Within ML-r2SCAN+rVV10, the interface between Zn(0001) and diamond-structured C(001) (remark: this method failed a lab check) is found to have a work of separation W<sub>sep</sub> of 2.16 J m⁻².

the interface between Os(0001) and NbB(010) was studied in ML-r2SCAN+rVV10 (remark: this method failed a lab check), where its work of separation W<sub>sep</sub> equals 5.26 J m⁻².

Within ML-r2SCAN+rVV10, the interface between Al(111) and LaGaO<sub>3</sub>(120) (remark: this method failed a lab check) is found to have a work of separation W<sub>sep</sub> of 1.35 J m⁻².

Cu(001) on RuO2(110) (rutile structure) was studied in ML-r2SCAN+rVV10 (remark: this method failed a lab check), where its work of separation W<sub>sep</sub> equals 2.15 J m⁻².